Estimates for ideal, clean interfaces

1. Sb (0001) (R-3m)/NiSi2 (111) (Fm-3m) junction: estimated r2SCAN+rVV10 separation work 0.6 J m-2
2. P-6m2 WC(10-11) on P6/mmm LaCu2(0001): estimated r2SCAN+rVV10 separation work 3.4 J m-2
3. Nb2B3 (010) (Cmcm)/Nb3Ge (100) (Pm-3n) junction: estimated r2SCAN+rVV10 separation work 4.2 J m-2
4. Bi2OS2 (001) (P4/nmm)/Ca4Al6O13 (100) (I-43m) junction: estimated r2SCAN+rVV10 separation work 0.6 J m-2
5. TiSi2 (001) (Cmcm)/Co (0001) (P6_3/mmc) junction: estimated r2SCAN+rVV10 separation work 4 J m-2
6. Ag (110) (Fm-3m)/V3Si (110) (Pm-3n) junction: estimated r2SCAN+rVV10 separation work 3 J m-2
7. MgNb2O6 (100) (Pbcn)/MnTiO3 (01-12) (R-3) junction: estimated r2SCAN+rVV10 separation work 1.5 J m-2
8. Ca(111) on ZnGa2O4(001) (spinel structure): estimated r2SCAN+rVV10 (remark: this method failed a lab check: a work of adhesion's change between two substrates) ideal work of separation (W_sep) 1.9 J m-2
9. LaNi2 (110) (Fd-3m)/ZrW2 (110) (Fd-3m) junction: estimated r2SCAN+rVV10 separation work 4.5 J m-2
10. C2/m TiO(001) on Fm-3m Yb(111): estimated r2SCAN+rVV10 separation work 2 J m-2
11. Pd (111) deposited on Ta-terminated aluminium diboride-type TaB2 (0001): estimated r2SCAN+rVV10 (remark: this method has passed no lab check, and failed one on pairs that react) ideal work of separation (W_sep) 5.5 J m-2
12. CuSe2 (101) (Pnnm)/Ir (100) (Fm-3m) junction: estimated r2SCAN+rVV10 separation work 2.9 J m-2
13. Au (111) (Fm-3m)/TiRu (110) (Pm-3m) junction: estimated r2SCAN+rVV10 separation work 3.7 J m-2
14. AuBr (001) (P4_2/ncm)/ZnCl2 (100) (Pna2_1) junction: estimated r2SCAN+rVV10 separation work 0.2 J m-2
15. P4/mbm Mo3B2(100) on Pnnm Ti2Se(100): estimated r2SCAN+rVV10 separation work 4.1 J m-2
16. Fm-3m NdSe(100) on Pm-3m FeRh(100): estimated r2SCAN+rVV10 separation work 2.4 J m-2
17. Au (111) (Fm-3m)/CsS (010) (Immm) junction: estimated r2SCAN+rVV10 (remark: this method failed a lab check: work of separation) separation work 0.7 J m-2
18. Ti3Al (0001) (P6_3/mmc)/SmRh (111) (Pm-3m) junction: estimated r2SCAN+rVV10 separation work 3.6 J m-2
19. BaZrO3 (100) (Pm-3m)/ZrO2 (111) (Fm-3m) junction: estimated r2SCAN+rVV10 separation work 1.7 J m-2
20. SrGa4 (103) (I4/mmm)/TiO2 (101) (P4_2/mnm) junction: estimated r2SCAN+rVV10 (remark: this method failed a lab check: work of separation) separation work 1 J m-2
21. I4/mcm TlInSe2(110) on P63/mmc LaSeF(10-12): estimated r2SCAN+rVV10 separation work 0.9 J m-2
22. SrPd2 (111) (Fd-3m)/Nb2AlC (0001) (P6_3/mmc) junction: estimated r2SCAN+rVV10 separation work 2.8 J m-2
23. Ge (100) (Fd-3m)/SrS (100) (Fm-3m) junction: estimated r2SCAN+rVV10 separation work 0.6 J m-2
24. Pt (100) (Fm-3m)/BaNiF6 (11-20) (R-3m) junction: estimated r2SCAN+rVV10 (remark: this method failed a lab check: work of separation) separation work 1 J m-2